Properties predicted by machine learning for known or invented materials (not first-principles results).

| Formula | Space group | Case | Method | Formation energy E$_{f}$ [eV] |
|---|---|---|---|---|
| P2Sc4Sn2B | I4/mmm | neutral Sc vacancy, Sc-rich | ML-r2SCAN meta-GGA | 3.95 |
| BeTa2 | Cmcm | neutral Be vacancy, Be-rich | ML-r2SCAN meta-GGA | 2.27 |
| Au$_{2}$Cu$_{5}$Pt | Pbam, no. 55 | neutral gold monovacancy, Au-rich limit | ML-r2SCAN meta-GGA | 1.30 |
| SnGa$_{3}$Sc$_{4}$ | Imm2, no. 44 | neutral tin monovacancy, Sn-rich limit | ML-r2SCAN meta-GGA | 2.65 |
| V$_{5}$Be$_{2}$N$_{3}$ | R$\bar{3}$m, no. 166 | neutral nitrogen monovacancy, N-rich limit | ML-r2SCAN meta-GGA | 2.79 |
| TiTa3Mo2 | P4/mmm | neutral Mo vacancy, Mo-rich | ML-r2SCAN meta-GGA | 2.98 |
| Ti$_{2}$SiNi$_{2}$GePt$_{2}$ | Cm, no. 8 | neutral platinum monovacancy, Pt-rich limit | ML-r2SCAN meta-GGA | 2.67 |
| CuPdSr$_{2}$P$_{2}$ | P$\bar{6}$m2, no. 187 | neutral copper monovacancy, Cu-rich limit | ML-r2SCAN meta-GGA | 0.72 |